| compound | symmetry | functional | incompressibility [GPa] |
|---|---|---|---|
| Ga2CO | I-42d, #122 | ML-r2SCAN meta-GGA | 153 |
| SrAl2Ti2O8 | P-3, #147 | ML-r2SCAN meta-GGA | 89 |